We used a machine-learned model to estimate what the named method would give for every value below; these are not calculations or measurements. Some random noise has been added.

The surrogate hybrid DFT (HSE06) functional places the Eb (isolated defects minus complex) for neutral defects for As on Sn's site next to interstitial Mo in alpha-SnO (P4/nmm) at 2.7 eV.
We consider the F–Nb complex (Fᵢ–Nbᵢ) in CuAu-type InGaAs₂ (an ordered alloy), for which the surrogate hybrid DFT (HSE06) binding energy (positive if they attract) (between neutral defects) is about 1.0 eV.
Within surrogate hybrid DFT (HSE06), the binding energy (positive if they attract) (between neutral defects) for a pair made of the Pt interstitial and the vanadium interstitial in zinc-blende BN comes to 3.2 eV.
Method: surrogate hybrid DFT (HSE06); property: binding energy for neutral pair from neutral constituents (energy released on pairing); structure: a Sb–Co defect pair (Sb_C–Co_i) in 4H-SiC (P6_3mc); value: about 0.1 eV.
